Estimated by a model fitted to DFT

[ML-estimated r²SCAN+rVV10] orthorhombic RuB2(110) on an orthorhombic perovskite NdScO3(100) substrate (remark: this method failed a lab check: work of separation): separation work = 2.08 J/m2
[ML-estimated r²SCAN+rVV10] cubic TiC(100) on a trigonal Ni2In3(01-11) substrate: separation work = 2.37 J/m2
[ML-estimated r²SCAN+rVV10] Zr(0001) on Mo5Si3(101) (W5Si3 structure) (remark: this method has passed no lab check, and failed one on pairs that react): ideal work of separation (W_sep) = 4.38 J/m2
[ML-estimated r²SCAN+rVV10] L12 VRh3(110) on a monoclinic Cu2SiSe3(010) substrate (remark: this method failed a lab check: work of separation): separation work = 3.44 J/m2
[ML-estimated r²SCAN+rVV10] orthorhombic PtGe(011) on a hexagonal NbN(10-10) substrate: separation work = 1.25 J/m2
[ML-estimated r²SCAN+rVV10] cubic CsBr(110) on a tetragonal RbN3(001) substrate: separation work = 0.29 J/m2
[ML-estimated r²SCAN+rVV10] orthorhombic CaTiO3(010) on a cubic AlP(110) substrate: separation work = 0.88 J/m2
[ML-estimated r²SCAN+rVV10] cubic GeTe(110) on an orthorhombic Rh2O3(001) substrate: separation work = 1.45 J/m2
[ML-estimated r²SCAN+rVV10] B1 MgO(100) on a cubic InSb(100) substrate: separation work = 0.42 J/m2
[ML-estimated r²SCAN+rVV10] hexagonal Co(0001) on a cubic Cs2GeF6(111) substrate (remark: this method failed a lab check: work of separation): separation work = 0.29 J/m2
[ML-estimated r²SCAN+rVV10] cubic Ca(111) on a scheelite HfGeO4(001) substrate (remark: this method failed a lab check: work of separation): separation work = 2.66 J/m2
[ML-estimated r²SCAN+rVV10] hexagonal La(0001) on an orthorhombic FeAl6(111) substrate: separation work = 2.48 J/m2
[ML-estimated r²SCAN+rVV10] fluorite-type PtIn2(111) on a rutile-type RuO2(100) substrate: separation work = 1.23 J/m2
[ML-estimated r²SCAN+rVV10] rhombohedral double perovskite Ba2BiSbO6(01-12) on a kesterite-type Cu2ZnGeTe4(001) substrate: separation work = 0.99 J/m2
[ML-estimated r²SCAN+rVV10] orthorhombic RuB2(001) on a monoclinic CaGa4O7(100) substrate (remark: this method failed a lab check: work of separation): separation work = 2.57 J/m2
[ML-estimated r²SCAN+rVV10] rock-salt NbN(100) on a body-centered cubic Na(100) substrate: separation work = 0.61 J/m2
[ML-estimated r²SCAN+rVV10] Ca(001) coating on Al2O3(100) (β-gallia type) (remark: this method failed a lab check: a work of adhesion's change between two substrates): ideal work of separation (W_sep) = 0.44 J/m2
[ML-estimated r²SCAN+rVV10] β-DyH2(110) on a rhombohedral Pt2Te3(0001) substrate: separation work = 1.16 J/m2
[ML-estimated r²SCAN+rVV10] orthorhombic Ir2Si(010) on a cubic Ir(110) substrate: separation work = 5.13 J/m2
[ML-estimated r²SCAN+rVV10] hexagonal LaGa2(10-11) on a hexagonal K3Sb(10-10) substrate (remark: this method failed a lab check: work of separation): separation work = 0.73 J/m2
[ML-estimated r²SCAN+rVV10] Mn5Si3-type Ti5Si3(10-10) on a hexagonal Tc(10-10) substrate: separation work = 4.79 J/m2
[ML-estimated r²SCAN+rVV10] tetragonal TiAl3(001) on a monoclinic SrNb2O6(010) substrate (remark: this method failed a lab check: work of separation): separation work = 1.84 J/m2
[ML-estimated r²SCAN+rVV10] orthorhombic YGe(010) on a CsCl-type PrMg(100) substrate: separation work = 1.79 J/m2
[ML-estimated r²SCAN+rVV10] 413 MAX phase AlTi4N3(0001) on a CrSi2-type TaGe2(0001) substrate: separation work = 5.46 J/m2
[ML-estimated r²SCAN+rVV10] D03-ordered Fe3Al(110) on an orthorhombic VB(010) substrate: separation work = 5.46 J/m2
[ML-estimated r²SCAN+rVV10] rhombohedral ZnSnF6(01-12) on a tetragonal RbAgO(110) substrate: separation work = 0.56 J/m2
[ML-estimated r²SCAN+rVV10] L12 PaIr3(111) on a hexagonal YCu5(0001) substrate: separation work = 4.13 J/m2
[ML-estimated r²SCAN+rVV10] cubic Laves phase MgCu2(110) on a cubic ZrN(100) substrate: separation work = 2.2 J/m2
[ML-estimated r²SCAN+rVV10] I4/mcm Co2B(101) on Pnma ZrGe(001): separation work = 3.09 J/m2
[ML-estimated r²SCAN+rVV10] orthorhombic SrSn(111) on a tetragonal Bi2O2Se(101) substrate (remark: this method failed a lab check: work of separation): separation work = 0.95 J/m2
[ML-estimated r²SCAN+rVV10] B2 TmTl(111) on a cubic Na2Se(111) substrate (remark: this method failed a lab check: work of separation): separation work = 0.66 J/m2
[ML-estimated r²SCAN+rVV10] Fm-3m HfC(100) on P4/mmm K2PtCl4(001) (remark: this method failed a lab check: work of separation): separation work = 0.27 J/m2